* cubic C(110) covered by tetragonal Nb5Se4(100), coincidence cell 2: ML-r²SCAN+rVV10 with HSE06 band edges (remark: this method failed a lab check) electron barrier 4.00 eV
* a-SiAlGeOx (Si:Al:Ge = 45:43:12): ML-r²SCAN with HSE06's shift (remark: a learned potential made the glass; this method failed a lab check) predicted Tauc gap 5.45 eV
* Mg3ZnSb4 (P21): ML-HSE06 predicted band gap 0.91 eV
* tetragonal SrEuGa4O8 (strontium europium gallium oxide) (I-4m2): ML-HSE06 energy of formation -2.31 eV/atom
* Na(110) on LaOCl(001) (matlockite structure): ML-r²SCAN+rVV10 with HSE06 band edges electron barrier 0.50 eV
* Ag2MgGeSe4 (I-4): ML-r2SCAN electronic permittivity by r2SCAN 7.24
* C2/c SrSiO3(10-1) on Fm-3m HfN(100), fit 2: ML-r²SCAN+rVV10 (remark: this method failed a lab check) work of separation 1.11 J/m²
* bilayer FeC2N2S2: ML-r²SCAN+rVV10 (remark: this method failed a lab check) work of separation 0.217 J/m²